At the ML-HSE06 level, Pd8Zr12N9 [R-3] shows a predicted band gap of 0.0 eV.

According to ML-HSE06, C14H14I2CuN2O [P21] has a predicted band gap of 2.5 eV.

According to ML-HSE06, Cr2HfO8 [P-3] has a predicted band gap of 3.5 eV.

At the ML-HSE06 level, FePb2O3 [Pnma] shows a predicted band gap of 1.8 eV.

At the ML-HSE06 level, LiPaCl6 [C2/m] shows a predicted band gap of 4.0 eV.

According to ML-HSE06, Ti3Cu4Sn4 [I-42m] has a predicted band gap of 0.2 eV.

At the ML-HSE06 level, La3YMg2ZnF18 [P-4m2] shows a predicted band gap of 8.7 eV.

According to ML-DD-r2SCANH, CsHoSe2 [R-3m] (remark: 4f levels left out) has a predicted band gap of 3.2 eV.

According to ML-HSE06, ErMoO4F [P21/c] (remark: 4f levels left out) has a predicted band gap of 5.3 eV.

According to ML-HSE06, Zr2Ti4Sn3O18 [P212121] has a predicted band gap of 4.4 eV.

According to ML-HSE06, Ti3AsS3 [P63/m] has a predicted band gap of 0.0 eV.

At the ML-HSE06 level, CaCuAs [P1] shows a predicted band gap of 0.4 eV.

According to ML-HSE06, RaCa2Ni2Ag3SnO10 [P4/mmm] has a predicted band gap of 0.0 eV.

At the ML-HSEsol level, Mn3PBr3 [Pm] shows a predicted band gap of 2.4 eV.

According to ML-HSE06, MoNi2Ge3 [Pmc21] has a predicted band gap of 0.0 eV.

At the ML-HSE06 level, Zr4Pd2O [Fd-3m] shows a predicted band gap of 0.0 eV.

According to ML-HSE06, Ti8In2Cu3Sb5 [I4/mmm] has a predicted band gap of 0.0 eV.

According to ML-HSE06, FeHf4Hg [Cmmm] has a predicted band gap of 0.0 eV.

At the ML-HSE06 level, Zr2OsPdSb2 [I-42d] shows a predicted band gap of 1.3 eV.

According to ML-HSE06, Ba2YVO6 [Fm-3m] has a predicted band gap of 2.8 eV.

According to ML-HSE06, Ba3Sc2HfO8 [P4/mmm] has a predicted band gap of 3.9 eV.

At the ML-HSE06 level, KScSe3 [Cc] shows a predicted band gap of 1.8 eV.

According to ML-HSE06, HfTiCr2N2 [Pm] has a predicted band gap of 0.0 eV.

At the ML-HSE06 level, Ba3CaB8O16 [Pba2] shows a predicted band gap of 6.7 eV.